Rough figures, taken from calculations and perturbed at random.

If approximate r2SCAN is used for interstitial H (H_i) diffusion in β-Si3N4 (#176, singly positive), the resulting 3D migration energy Em (upper bound) is about 1.64 eV.
At the approximate PBE0 level, the (2-/1-) charge transition level above the VBM for F on O's site next to a vacancy of O in monoclinic HfO2 (P21/c) is 6.30 eV.
Note on Ag substituting for Zn neighboring a Zn vacancy defect in zincblende ZnS (remark: the host may rearrange around Ag_Zn–v_Zn(0); Ag_Zn–v_Zn can rearrange into a lower defect): pairing energy (neutral pair from neutral constituents, positive means attraction) with approximate HSE06 is about 0.6 eV.
With the approximate r2SCAN (Ansatz, on VASP's structure) functional, the change in electron Schottky barrier height for an amorphous Ti0.33(Si,Ge)0.67 contact to Si0.5Ge0.5 with As replacing Ge at film site 5 (neighbors: 3 Ti + 2 Si, sample 3) works out to about 0.09 eV.
Our approximate r2SCAN+rVV10 estimate of the unrelaxed work of adhesion for 1L phosphorene supported on Ir (100) (remark: the sheet didn't stay whole) is 5.8 J m⁻².
The approximate r2SCAN value of the E_rel (lowest found at r = 4.77 Å, q = 0, zero at the nearest pair) for Al on Hf's site next to F on O's site in monoclinic HfO2 (P21/c) is 0.23 eV.
For a system consisting of the Si0.5Ge0.5/Si(110) heterostructure with an interfacial Ge or Si atom replaced by S (1.19·10¹⁴ at./cm²) (remark: the alloy is an ordered stand-in), the approximate HSE06 segregation energy from bulk Si0.5Ge0.5 is 0.0 eV.
With the approximate r2SCAN (VASP, unrelaxed, k points: 4) functional, the change in electron Schottky barrier height for Al_Si at the a-Ti0.33(Si,Ge)0.67/Si0.5Ge0.5 contact (sample 4, plane 5, site 1, neighbours: 1 Ge, 3 Si) works out to about 0.84 eV.
If approximate r2SCAN+rVV10 with HSE06 band edges is used for the CaAl4O7 (100)/TiO2 (101) (P42/mnm) interface, the resulting ΔEc (CaAl4O7 relative to TiO2) is 2.49 eV.
